Estimates, from a fitted model

For each compound: ML-estimated highest phonon frequency [THz]; ML-estimated T_m [K]; ML-estimated volume per atom [Å^3]
Zn2VHO5: 63.7 1119 11.29
Sr1.88Ba0.12Fe0.74Ni0.25Te0.9O6: 22.6 1769 12.60
LaSiH3O5: 75.9 1155 10.66
CsK2AlF6: 17.9 1164 17.04
Fe2.38Co6.62S8: 11.6 1331 14.64
La4SiBr6: 8.43 1267 32.8
Eu2CoF6: 13.6 1434 14.22
Y12V2P7: 10.2 1990 22.4
La0.98Fe0.99V0.01O3: 19.6 2057 12.09
Ba3Al2ZnCl2O6: 25.0 1703 17.68
ErAlO3: 21.9 2190 10.07
CsNdV12Ge3S26: 13.8 1563 18.83
Mn2Ge0.6Sn0.4S4: 11.9 1280 20.7
Cu4S3: 11.1 1084 15.96
PrLiIr2: 11.5 1559 17.71
Ba3IO6: 20.7 1785 16.84
La2S3O12: 37.1 1133 13.88
SrCS3: 34.6 966 22.0
Co2SnS4: 11.0 1254 17.27
Co2Sb2O7: 23.6 1708 11.11
FeCuGeTe4: 7.09 839 26.5
MgTe0.5S0.5: 10.2 1529 27.1
Ge0.8Sn0.2: 8.36 814 24.6
SrZn: 4.08 889 31.7